Formula & Symmetry & Method & Cohesive energy [eV/atom] \\
\hline
Cd₈SSe₇ & F4̄3m, No. 216 & ML-r2SCAN+rVV10 & 2.78 \\
Rb₂CdZnP₂ & P6̄m2, No. 187 & ML-r2SCAN+rVV10 & 2.46 \\
SrLaPd₂ & Amm2, No. 38 & ML-r²SCAN & 4.20 \\
HfMn₄Cu₅SnIr₃ & F4̄3m, No. 216 & ML-r²SCAN & 4.82 \\
Ta₃ScC₄ & Cmmm, No. 65 & ML-r²SCAN & 7.95 \\
Y3CoN & Pm-3m & ML-r²SCAN & 5.02 \\
YPdFe₂ & P4/mmm, No. 123 & ML-r²SCAN & 4.47 \\
Mn₄SiSb₂ & I4/mcm, No. 140 & ML-r²SCAN & 3.47 \\
Ba3Ni2Pd2Sb4 & P-3m1 & ML-r2SCAN+rVV10 & 4.13 \\
Ta₃Nb₆In₄Hg₂N₃ & P1, No. 1 & ML-r²SCAN & 5.36 \\
CoSiTeO₆ & P312, No. 149 & ML-r²SCAN & 4.85 \\
Ba2Ca6CuIr & Fm-3m & ML-r²SCAN & 2.85 \\
MgPtSe₂ & Immm, No. 71 & ML-r2SCAN+rVV10 & 4.11 \\
EuTeO₄ & Cmcm, No. 63 & ML-r²SCAN & 4.52 \\
Mo3C2 & R-3c & ML-r²SCAN & 6.41 \\
YGeF₇ & P2₁/c, No. 14 & ML-r²SCAN & 5.04 \\
Na₂Cr₂GeSe₆ & C2/m, No. 12 & ML-r²SCAN & 3.45 \\
YMn₂BMo & Cm, No. 8 & ML-r²SCAN & 4.64 \\
K₂Co₂Ru₂OS₇ & Pmn2₁, No. 31 & ML-r2SCAN+rVV10 & 4.34 \\
Sr₃Nb₂O₅S₂ & I4/mmm, No. 139 & ML-r²SCAN & 5.99 \\
Zr₃V₂Se & P4/nmm, No. 129 & ML-r²SCAN & 5.31 \\
Mg₂ZrVPd & P6̄2m, No. 189 & ML-r²SCAN & 3.81 \\
C₃H₄N₂O₂ & C2/c, No. 15 & ML-r2SCAN+rVV10 & 4.79 \\
InFePtAs & Cmcm, No. 63 & ML-r2SCAN+rVV10 & 4.42 \\
Na₂Li₁₀Sn₃Sb & P4/mmm, No. 123 & ML-r²SCAN & 2.35 \\
Zr₅Bi₃P & P6₃/mcm, No. 193 & ML-r²SCAN & 4.98 \\
RbNaPtP₂ & Cmcm, No. 63 & ML-r2SCAN+rVV10 & 3.59 \\
Na₂CoTe₂ & P1̄, No. 2 & ML-r2SCAN+rVV10 & 3.08 \\
SrMgPt2O6 & C2/m & ML-r²SCAN & 4.88 \\
Ti12Mn3Cd2Ge2B4 & R3m & ML-r²SCAN & 4.82 \\
TcCoGe4 & I4/mcm & ML-r²SCAN & 4.34 \\
C14H10As2NiO4S4 & P-1 & ML-r2SCAN+rVV10 & 4.91 \\